Estimates for ideal, clean interfaces

Compound  Functional  Remark  W_sep [J/m^2]
AgMg (110) on a La2SiO5 (100) (X1 oxyorthosilicate structure) substrate  ML-r2SCAN+rVV10  this method failed a lab check: a work of adhesion's change between two substrates  0.98
InGaN2 (010) [wurtzite (10-10)]/LiF (100)  ML-r2SCAN+rVV10  -  0.74
hexagonal Si3N4 (10-10)/Ge2ON2 (110)  ML-r2SCAN+rVV10  -  1.78
Pm-3n Mo3Si(100) on R-3m HgIn(01-12)  ML-r2SCAN+rVV10  -  2.39
AuSn (0001)/Pd4Se (110)  ML-r2SCAN+rVV10  -  2.87
ThTe (110)/NbTe4 (110)  ML-r2SCAN+rVV10  -  1.56
Ir (001) on a MgB2 (10−11) (aluminium diboride structure) substrate  ML-r2SCAN+rVV10  this method has passed no lab check, and failed one on pairs that react  4.56
I4/mmm Pt2Si(100) on I4/mcm Cr5B3(001)  ML-r2SCAN+rVV10  -  4.63